Surrogate-model predictions

{"formula": "Pm-3m TiRu(111) on top of Pmmn TaNi3(001)", "xc": "estimated r2SCAN+rVV10", "work of separation (WoS) [J m-2]": 4.37}
{"formula": "Pm-3m YbIn(111) on top of C2/m Ga4GeO8(20-1)", "xc": "estimated r2SCAN+rVV10", "remark": "this method failed a lab check: work of separation", "work of separation (WoS) [J m-2]": 1.41}
{"formula": "F-43m ZnS(111)B on top of F-43m AlP(111)A", "xc": "estimated r2SCAN+rVV10", "work of separation (WoS) [J m-2]": 2.34}
{"formula": "P-6m2 NbN(10-12) on top of Ima2 Ba2In2O5(100)", "xc": "estimated r2SCAN+rVV10", "remark": "this method failed a lab check: work of separation", "work of separation (WoS) [J m-2]": 5}
{"formula": "P-6m2 TaN(10-11) on Fd-3m YIr2(100)", "xc": "estimated r2SCAN+rVV10", "work of separation (WoS) [J m-2]": 3.94}
{"formula": "Fm-3m Cu(110) on R-3m UO2F2(0001)", "xc": "estimated r2SCAN+rVV10", "remark": "this method failed a lab check: work of separation", "work of separation (WoS) [J m-2]": 0.96}
{"formula": "P-4m2 InGaAs2(001) [zincblende (100)] on top of R-3m LiRhO2(10-14)", "xc": "estimated r2SCAN+rVV10", "work of separation (WoS) [J m-2]": 1.42}
{"formula": "Be(0001) in contact with ThO2(110)", "xc": "estimated r2SCAN+rVV10", "remark": "this method failed a lab check: a work of adhesion's change between two substrates", "interfacial cleavage energy [J m-2]": 0.96}
{"formula": "Im-3m W(111) on top of F-43m SiC(110)", "xc": "estimated r2SCAN+rVV10", "remark": "this method failed a lab check: work of separation", "work of separation (WoS) [J m-2]": 3.76}
{"formula": "R-3 ZnSnF6(01-12) on top of Cm AlGa3N4(010) [wurtzite (11-20)]", "xc": "estimated r2SCAN+rVV10", "work of separation (WoS) [J m-2]": 1.78}
{"formula": "Cmc2_1 Bi2SiO5(110) on top of P2_1/c Sr2B2O5(001)", "xc": "estimated r2SCAN+rVV10", "work of separation (WoS) [J m-2]": 1.51}
{"formula": "Pd(111) in contact with BeO(11−20)", "xc": "estimated r2SCAN+rVV10", "remark": "this method failed a lab check: a work of adhesion's change between two substrates", "interfacial cleavage energy [J m-2]": 0.95}
{"formula": "P6_3/mmc Mg(0001) on top of P6/mmm NbAu2(11-20)", "xc": "estimated r2SCAN+rVV10", "work of separation (WoS) [J m-2]": 2.68}
{"formula": "R-3 Pd20Te7(11-20) on top of R-3c Zr3O(10-11)", "xc": "estimated r2SCAN+rVV10", "work of separation (WoS) [J m-2]": 3.66}
{"formula": "I4/mmm NbGa3(112) on top of R3m NiS(11-20)", "xc": "estimated r2SCAN+rVV10", "work of separation (WoS) [J m-2]": 1.97}
{"formula": "Im-3m W(100) on top of Fm-3m Rh(100)", "xc": "estimated r2SCAN+rVV10", "work of separation (WoS) [J m-2]": 5.87}
{"formula": "P63/mmc Cr2AlC(10-10) on P63/mmc PtSb(10-10)", "xc": "estimated r2SCAN+rVV10", "work of separation (WoS) [J m-2]": 1.46}
{"formula": "P6_3/mmc PtSn(10-10) on top of Pm-3m YPt3(100)", "xc": "estimated r2SCAN+rVV10", "work of separation (WoS) [J m-2]": 2.85}
{"formula": "I-42d ZnSnP2(101) on top of C2/m Ga2O3(100)", "xc": "estimated r2SCAN+rVV10", "work of separation (WoS) [J m-2]": 0.39}
{"formula": "F-43m BeTe(110) on top of Fddd RuAl2(001)", "xc": "estimated r2SCAN+rVV10", "work of separation (WoS) [J m-2]": 1.14}
{"formula": "C2/c ZnSiO3(100) on top of Fm-3m K2S(111)", "xc": "estimated r2SCAN+rVV10", "work of separation (WoS) [J m-2]": 1.19}
{"formula": "I4/mmm NbGa3(101) on Fm-3m Li2Te(110)", "xc": "estimated r2SCAN+rVV10", "remark": "this method failed a lab check: work of separation", "work of separation (WoS) [J m-2]": 0.88}
{"formula": "Fm-3m Co2FeAl(110) on top of Fm-3m ZrC(100)", "xc": "estimated r2SCAN+rVV10", "work of separation (WoS) [J m-2]": 2.58}
{"formula": "Cmcm Sr2Ta2O7(010) on top of Fm-3m NaCl(110)", "xc": "estimated r2SCAN+rVV10", "work of separation (WoS) [J m-2]": 0.67}
{"formula": "Pm-3m TbZn(110) on top of Fm-3m SnTe(110)", "xc": "estimated r2SCAN+rVV10", "remark": "this method failed a lab check: work of separation", "work of separation (WoS) [J m-2]": 1.61}
{"formula": "Fd-3m PrMg2(110) on top of P6_3/mmc Sm(0001)", "xc": "estimated r2SCAN+rVV10", "work of separation (WoS) [J m-2]": 1.99}
{"formula": "Fm-3m LaSb(100) on C2/c SrGa4O7(001)", "xc": "estimated r2SCAN+rVV10", "remark": "this method failed a lab check: work of separation", "work of separation (WoS) [J m-2]": 1.11}
{"formula": "Fm-3m Ag(110) on top of Pm-3m HoRh(111)", "xc": "estimated r2SCAN+rVV10", "work of separation (WoS) [J m-2]": 2.6}
{"formula": "P4/mmm FePd(001) on top of P6_3mc MgTe(10-10)", "xc": "estimated r2SCAN+rVV10", "remark": "this method failed a lab check: work of separation", "work of separation (WoS) [J m-2]": 1.23}
{"formula": "Rh(001) in contact with TaN-terminated Ta2N(−12−11)", "xc": "estimated r2SCAN+rVV10", "remark": "this method has passed no lab check, and failed one on pairs that react", "interfacial cleavage energy [J m-2]": 5.67}
{"formula": "Pnma SrHfO3(010) on top of Pbca PdSe2(001)", "xc": "estimated r2SCAN+rVV10", "work of separation (WoS) [J m-2]": 0.76}
{"formula": "Cu(001) in contact with Sr-terminated SrVO3(001)", "xc": "estimated r2SCAN+rVV10", "remark": "this method has passed no lab check, and failed one on pairs that react", "interfacial cleavage energy [J m-2]": 1.01}